The standard ML-estimated fundamental band gap of RbGd2GaSe4 is 1.80 eV.
ML-estimated energy gap of Co2Cu3Cl2O5 is 0.61 eV at RT.